Machine-learning estimates, not calculations

We ran ML-predicted r2SCAN+rVV10 on the Au (100)/Pd4Se (001) interface and found that its ideal work of separation (W_sep) is 2.87 J/m2.
We ran ML-predicted r2SCAN+rVV10 on the V2AlC (10-10)/HgI2 (001) interface (remark: this method failed a lab check: work of separation) and found that its ideal work of separation (W_sep) is 0.94 J/m2.
When Fm-3m Ca(110) on Fd-3m Lu2Ti2O7(110) is calculated with ML-predicted r2SCAN+rVV10 (remark: this method failed a lab check: work of separation), the ideal work of separation (W_sep) is 1.45 J/m2.
When the MgO (001) (rock salt type)–CuZn (110) interface is calculated with ML-predicted r2SCAN+rVV10 (remark: this method failed a lab check: a work of adhesion's change between two substrates), the separation work is 0.64 J/m2.
We ran ML-predicted r2SCAN+rVV10 on I41/amd Sn(100) on F-43m TiNiSn(110) (remark: this method failed a lab check: work of separation) and found that its ideal work of separation (W_sep) is 2.01 J/m2.
When P63/mmc Ru(10-10) on Pna21 MgSiN2(010) is calculated with ML-predicted r2SCAN+rVV10 (remark: this method failed a lab check: work of separation), the ideal work of separation (W_sep) is 2.37 J/m2.
We ran ML-predicted r2SCAN+rVV10 on the Ta2Si (101)/Si2N2O (110) interface (remark: this method failed a lab check: work of separation) and found that its ideal work of separation (W_sep) is 2.6 J/m2.
When the LaPd3 (110)/rhombohedral MoS2 (0001) interface is calculated with ML-predicted r2SCAN+rVV10 (remark: this method failed a lab check: work of separation), the ideal work of separation (W_sep) is 1.31 J/m2.
When the TaSi2 (0001)/Zr5Ge3 (0001) interface is calculated with ML-predicted r2SCAN+rVV10, the ideal work of separation (W_sep) is 3.61 J/m2.
When the Nb5Te4 (110)/Ag2F (10-10) interface is calculated with ML-predicted r2SCAN+rVV10, the ideal work of separation (W_sep) is 1.06 J/m2.
We ran ML-predicted r2SCAN+rVV10 on the P (010)/cubic PbTiO3 (110) interface and found that its ideal work of separation (W_sep) is 0.35 J/m2.
We ran ML-predicted r2SCAN+rVV10 on the Zr (10-10)/Hf3Al3C5 (0001) interface and found that its ideal work of separation (W_sep) is 3.5 J/m2.
When the hexagonal Co (0001)/AgI (111)A interface is calculated with ML-predicted r2SCAN+rVV10 (remark: this method failed a lab check: work of separation), the ideal work of separation (W_sep) is 1.16 J/m2.
When the hexagonal NbN (10-11)/PdTe (10-10) interface is calculated with ML-predicted r2SCAN+rVV10, the ideal work of separation (W_sep) is 2.56 J/m2.
When the TmIn3 (110)/CuCrO2 (1-102) interface is calculated with ML-predicted r2SCAN+rVV10 (remark: this method failed a lab check: work of separation), the ideal work of separation (W_sep) is 1.39 J/m2.
When the VB2 (10-11)/SrS (100) interface is calculated with ML-predicted r2SCAN+rVV10 (remark: this method failed a lab check: work of separation), the ideal work of separation (W_sep) is 0.62 J/m2.
When the SiTe2 (0001)/RbCaF3 (100) interface is calculated with ML-predicted r2SCAN+rVV10 (remark: this method failed a lab check: work of separation), the ideal work of separation (W_sep) is 0.22 J/m2.
When the TaIr3 (100)/ZnGa2O4 (100) interface is calculated with ML-predicted r2SCAN+rVV10 (remark: this method failed a lab check: work of separation), the ideal work of separation (W_sep) is 3.12 J/m2.
We ran ML-predicted r2SCAN+rVV10 on the ScPdSb (100)/K2UO4 (001) interface and found that its ideal work of separation (W_sep) is 0.67 J/m2.
When the bcc W (100)/PdSb2 (110) interface is calculated with ML-predicted r2SCAN+rVV10, the ideal work of separation (W_sep) is 3.71 J/m2.
We ran ML-predicted r2SCAN+rVV10 on the NiSb (0001)/ZnSe (111)B interface (remark: this method failed a lab check: work of separation) and found that its ideal work of separation (W_sep) is 2.23 J/m2.
We ran ML-predicted r2SCAN+rVV10 on the NiTiO3 (0001)/SrMg2Bi2 (0001) interface and found that its ideal work of separation (W_sep) is 1.98 J/m2.
We ran ML-predicted r2SCAN+rVV10 on Pm-3n Nb3Sn(110) on Fd-3m HfMo2(110) and found that its ideal work of separation (W_sep) is 6.26 J/m2.
We ran ML-predicted r2SCAN+rVV10 on the Mg (0001)/ScB2 (11-20) interface and found that its ideal work of separation (W_sep) is 2.29 J/m2.